Please note that all values here are machine-learned estimates of the indicated method's results, not actual calculations or measurements. Some random noise has been added.

Surrogate r2SCAN+rVV10 predicts the film-substrate work of separation (including relaxation, with the impurity remaining on the surface where it is more stable) for Sr-terminated SrVO3(001) coated with In(101), with 2.7 Mn atoms per square nanometre at the boundary (remark: this method has passed no lab check, and failed one on pairs that react) to be 0.8 J m⁻².
Within the surrogate HSE06 approximation, the complex binding energy for neutral defects (isolated defects minus complex) for F on Ge's site next to In on Si's site in zinc-blende SiGe (F-43m, an ordered alloy) takes the value 1.8 eV.
In this work, the relaxed work of separation (impurity left on the energetically preferred surface) for RuAl(110) in contact with W2C(101) across an interface containing 1.2e15 atoms/cm² of S (remark: not checked against measurements) at the surrogate r²SCAN level is 2.03 J m⁻².
We consider Zn at an interstitial site where W meets Ge(111) (remark: an idealized interface), for which the surrogate r²SCAN minimum segregation energy (interface minus semiconductor interior, at the most favourable site) is -2.08 eV.
If surrogate r²SCAN is used for interstitial Cu sitting between the Sb film and the SiGe(001) surface (remark: an idealized interface), the resulting segregation energy (dopant energy at the best interface site minus that inside the semiconductor) is -1.5 eV.
Surrogate HSE06 predicts the interstitial detachment energy (cost of moving the added interstitial far from the cluster, all species neutral) for the Zr_i defect bound to the dopant-decorated vacancy In4V in Si to be about 1.15 eV.
Result for H on C's site next to Zr on Si's site in 3C-SiC (F-43m), surrogate HSE06 level, binding energy (positive if they attract) (between neutral defects): 2.0 eV.
